(100) Yb$_2$CdSb$_2$ surface (space group Cmc2$_1$, no. 36) by ML-r2SCAN+rVV10 → work function 3.95 eV
Y$_3$O$_2$S (space group P-3m1, no. 164) by ML-r2SCAN → resistivity at 300 K 51 μΩ cm
Dy$_2$TiO$_5$ (space group Pnma, no. 62) by ML-r2SCAN+rVV10 → hole mass 2.47 m_e
In$_{15}$Se$_{79}$Te$_6$ glass by ML-r2SCAN with HSE06's shift (remark: a learned potential made the glass; this method failed a lab check) → estimated Tauc gap 1.17 eV
junction between BiSc$_{0.5}$In$_{0.5}$O$_3$ and Ca$_{0.5}$Pb$_{0.5}$Hf$_{0.75}$Ti$_{0.25}$O$_3$ (substrate: KTaO$_3$(001)) by an ML model of a dielectric-dependent hybrid with spin–orbit coupling (remark: this method failed a lab check) → hole barrier from the first layer into the second -0.24 eV
amorphous Zr60Cu31Si9 oxide by ML-r2SCAN+rVV10 (remark: a learned potential made the glass) → density 5.27 g/cm³
AuCrZrS4 (space group P2) by ML-r2SCAN → electron effective mass 0.99 m_e
monolayer WSi$_2$N$_4$ supported on Td-MoTe$_2$ by ML-r2SCAN+rVV10 → unrelaxed work of separation 0.27 J/m²